{"compound": "Sr2HfSe4", "space_group": "Pbca", "method": "ML-r2SCAN+rVV10", "B_0 [GPa]": 50.5}
{"compound": "SrLa2In3", "space_group": "P4/mmm", "method": "ML-r2SCAN", "enthalpy of formation [eV/atom]": -0.61}
{"compound": "NbPd9In2", "space_group": "P4/mmm", "method": "ML-r2SCAN", "Drude plasma frequency [eV]": 2.98}
{"compound": "cubic TiPdPb", "space_group": "F4̄3m", "method": "ML-r2SCAN", "m_h [m_e]": 1.09}